Estimates, from a fitted model

compound | ML-estimated ionization energy [eV]
PbCuSeF is 5.12
NaTaSe$_{2}$ is 3.24
Cs$_{3}$GdCl$_{6}$ is 6.87
Eu$_{0.94}$Ca$_{0.06}$O is 2.72
CH$_{5}$N$_{2}$SnCl$_{3}$ is 6.83
AlH$_{5}$CI$_{3}$N$_{2}$ is 5.74
TiBr3.0362Cl0.1938 is 6.04
Na$_{1.6}$Li$_{0.4}$O is 4.07
ZrO$_{1.17}$Se$_{0.83}$ (P$\bar{3}$m1) is 6.42
KNbTe$_{2}$ is 2.94
Co2NiRh2S6 is 5.79
K$_{2}$PtP$_{4}$C$_{4}$Br$_{2}$ is 5.85
BeSnP$_{2}$ is 5.59
Ti$_{0.2}$In$_{0.8}$N is 5.67
ZnSe$_{0.99}$O$_{0.01}$ (F$\bar{4}$3m) is 6.65
PbC3Cl14 is 8.36